Predictions of a model fitted to DFT for possibly hypothetical materials (not first-principles results)

CaSiP₂ (I-42d), V_P by ML-HSE06 hybrid DFT (remark: further charges may be stable) → (0/-1) acceptor level above the valence band 1.34 eV
MgSnHg₂Te₂Se₄ (P-1), Se_Sn by ML-HSE06 hybrid DFT (remark: further charges may be stable) → (0/-1) acceptor level above the valence band 0.77 eV
CuZn₂PSe₄ (I-42m), C_P by ML-HSE06 hybrid DFT (remark: further charges may be stable) → (0/-1) acceptor level above the valence band 0.12 eV
rooseveltite (bismuth arsenate), Sn_Bi by ML-r²SCAN with HSE06 band edges (remark: further charges may be stable) → (0/-1) acceptor level above the valence band 2.44 eV
AgInSeS (Cc), N_Se by ML-r²SCAN+rVV10 with HSE06 band edges (remark: further charges may be stable) → (0/-1) acceptor level above the valence band 0.46 eV
silicon diselenide (P2₁/c), As_Si by ML-HSE06 hybrid DFT (remark: further charges may be stable) → (0/-1) acceptor level above the valence band 1.69 eV
Al₄SbSiTe₃ (C2/m), C_Sb by ML-r²SCAN+rVV10 with HSE06 band edges (remark: further charges may be stable) → (0/-1) acceptor level above the valence band 0.09 eV
BaY₄Ti₅O₁₇ (P2₁/m), Hf_Y by ML-r²SCAN with HSE06 band edges (remark: further charges may be stable) → (0/-1) acceptor level above the valence band 4.37 eV
BiGaTeO₆ (P312), C_O by ML-DD-RSH-CAM (remark: further charges may be stable) → (0/-1) acceptor level above the valence band 2.71 eV
SrMg₃TiN₄ (I4₁/a), Cr_Mg by ML-HSE06 hybrid DFT (remark: further charges may be stable) → (0/-1) acceptor level above the valence band 3.06 eV
Ni₂WO₄ (C2/c), W_Ni by ML-HSE06 hybrid DFT (remark: further charges may be stable) → (0/-1) acceptor level above the valence band 1.55 eV
Al4GeO4 (Cmc21), N on O's site by ML-HSE06 hybrid DFT (remark: further charges may be stable) → (0/-1) acceptor level above the valence band 1.13 eV